Within ML-DFT (r2SCAN), SnZr₄C₂As (space group P6̄m2, No. 187) is found to have a colour CIELAB (L*) of 74.
CaSr3Co (space group Pm-3m) was studied in ML-DFT (r2SCAN), where its interband ε2 (1 eV) equals 25.
CoPuC₂ (space group Amm2, No. 38) was studied in ML-DFT (r2SCAN), where its daylight through a 10 nm film equals 27 %.
Ga₂SbO₅ (space group P2/m, No. 10) was studied in ML-DFT (r2SCAN), where its density equals 5.8 g/cm³.
TaScO₄ (space group Pnc2, No. 30) was studied in ML-DFT (r2SCAN), where its vibrational free energy (200 K) equals 62 meV/atom.
CaAsO₂Br (space group Cmcm, No. 63) was studied in ML-r²SCAN + spin-orbit coupling, where its conduction spin splitting equals 0 meV.
Within ML-r²SCAN+rVV10, InKGeTe₄ (space group I4̄, No. 82) is found to have a transverse sound speed of 1.3 km/s.
Within ML-r²SCAN+rVV10 and r²SCAN, MnPo (space group P4/nmm, No. 129) is found to have a hole Frohlich coupling of 0.6.